Output of a DFT surrogate for materials that may not exist (not simulated directly).

Ca$_3$Mn/HfO$_2$ / ML-DFT (r2SCAN) (remark: a learned potential made the glass; this method failed a lab check) / effective work function (EWF) 3.25 eV
Zn$_3$In/SiO$_2$ / ML-DFT (r2SCAN) (remark: a learned potential made the glass; this method failed a lab check) / effective work function (EWF) 4.08 eV
crystalline NbRu/HfO$_2$, interfacial oxygen 2 nm⁻² / ML-DFT (r2SCAN) (remark: a learned potential made the glass; this method failed a lab check) / effective work function (EWF) 4.21 eV
largely disordered VLu on amorphous SiO2 / ML-DFT (r2SCAN) (remark: a learned potential made the glass; this method failed a lab check) / effective work function (EWF) 3.18 eV
Mo$_3$Ni/HfO$_2$ / ML-DFT (r2SCAN) (remark: a learned potential made the glass; this method failed a lab check) / effective work function (EWF) 3.95 eV
W$_3$Ga/HfO$_2$ / ML-DFT (r2SCAN) (remark: a learned potential made the glass; this method failed a lab check) / effective work function (EWF) 3.96 eV
crystalline VWC$_2$/ZrO$_2$ / ML-DFT (r2SCAN) (remark: a learned potential made the glass; this method failed a lab check) / effective work function (EWF) 4.26 eV
Au$_3$Y/ZrO$_2$ / ML-DFT (r2SCAN) (remark: a learned potential made the glass; this method failed a lab check) / effective work function (EWF) 3.92 eV
Pt$_3$Co/HfO$_2$, interfacial oxygen 4.5 nm⁻² / ML-DFT (r2SCAN) (remark: a learned potential made the glass; this method failed a lab check) / effective work function (EWF) 5.81 eV
Au$_3$Zr/SiO$_2$ / ML-DFT (r2SCAN) (remark: a learned potential made the glass; this method failed a lab check) / effective work function (EWF) 4.29 eV
CaTi/ZrO$_2$, interfacial oxygen 7 nm⁻² / ML-DFT (r2SCAN) (remark: a learned potential made the glass; this method failed a lab check) / effective work function (EWF) 3.52 eV
crystalline Zr$_3$RuN$_4$/Al$_2$O$_3$, interfacial oxygen 7 nm⁻² / ML-DFT (r2SCAN) (remark: a learned potential made the glass; this method failed a lab check) / effective work function (EWF) 5.14 eV